Formula & Space group & Method & Plasma energy [eV] \\
\hline
Au5WBi2Ag2V & C2/m, no. 12 & ML-r2SCAN & 3.37 \\
Zr3Sn2B4 (zirconium tin boride) & P-3m1, no. 164 & ML-r2SCAN & 4.00 \\
Li4Mg4CuGe3Te & R-3c & ML-r2SCAN & 3.17 \\
Ni6Sn2P (nickel tin phosphide) & P-62m, no. 189 & ML-r2SCAN & 3.81 \\
Ac6Ga6Cu4Te4Se5 & P-1 & ML-r2SCAN & 1.67 \\
LaMnTi2C4 (lanthanum manganese titanium carbide) & Cmcm, no. 63 & ML-r2SCAN & 2.26 \\
RbBa4F10 & I4/mmm & ML-r2SCAN & 0.55 \\
Ta3AsSe & I4mm, no. 107 & ML-r2SCAN+rVV10 & 3.68 \\
Mg-Zr-Cu-Pd compound Mg6Zr2Cu7Pd6 & P1, no. 1 & ML-r2SCAN & 3.68 \\
CaSc2V2B16 (calcium scandium vanadium boride) & P-3, no. 147 & ML-r2SCAN & 2.31 \\
Zr-Ni-Mg compound Zr2Ni2Mg & P4/mbm, no. 127 & ML-r2SCAN & 3.50 \\
Zn12Sb12CN & Amm2, no. 38 & ML-r2SCAN & 2.22 \\